Estimates, from a fitted model

For each compound: ML-estimated characteristic Debye temperature [K]; ML-estimated Young's modulus [GPa]; ML-estimated hardness [GPa]
EuPtBi2, 146 62 1.87
NbTaWMn, 317 230 8.1
Eu3ZnPtO6, 332 140 7.4
CsZrMo2ClO8, 241 40 3.16
Gd2TiO5, 422 170 7.8
Fe0.75Ni0.25Sb2S4, 244 50 1.53
InN0.95O0.05, 382 150 8.3
SrCr2GeSi, 331 120 5.6
MnTlCu2, 200 70 1.73
LuCoB2C, 463 280 13.5
F-43m SnSi2B3, 626 240 14.7
Ca2Au, 186 35 1.44
TbRuSi, 310 150 7.9
Nb0.97Sn1.96Ga0.04, 266 130 3.99
LaAlZn, 299 90 3.66
Tm5P3, 273 120 4.71